Machine-learning estimates (not first-principles results).

## ScAgGeSe$_3$ (R3m)
ML-TASK results
estimated E$_{gap}$: 1.59 eV

## PtCo$_2$Ti$_3$S$_{10}$ (P4$_2$/mmc)
ML-DFT-r2SCAN results
estimated E$_{gap}$: 0.00 eV

## Rh$_4$Ba$_3$Ge$_{16}$ (I4/mmm)
ML-DFT-r2SCAN results
estimated E$_{gap}$: 0.00 eV

## CdCa (Pm-3m)
ML-DFT-r2SCAN results
estimated E$_{gap}$: 0.00 eV

## MnCdKCl$_5$ (C2/c)
ML-r²SCAN+U+rVV10 results
estimated E$_{gap}$: 3.81 eV

## MnCaLa$_2$Sr$_2$O$_8$ (C2/m)
ML-r²SCAN+U results
estimated E$_{gap}$: 2.30 eV

## VLiK$_2$O$_4$ (Cmc2$_1$)
ML-r²SCAN+rVV10 results
estimated E$_{gap}$: 4.43 eV

## Mo$_4$Al$_3$Ta$_3$P$_4$O$_{34}$ (Pc)
ML-r²SCAN+U results
estimated E$_{gap}$: 3.11 eV

## Bi$_3$TeO$_9$B (P-42m)
ML-DFT-r2SCAN results
estimated E$_{gap}$: 3.10 eV

## InMn$_2$Hf$_3$ (P4/mmm)
ML-DFT-r2SCAN results
estimated E$_{gap}$: 0.00 eV

## Au$_3$Mo$_4$Zn$_3$Sc$_2$Zr$_2$ (Cm)
ML-DFT-r2SCAN results
estimated E$_{gap}$: 0.00 eV

## In$_2$Pd$_9$Zr (R3m)
ML-DFT-r2SCAN results
estimated E$_{gap}$: 0.00 eV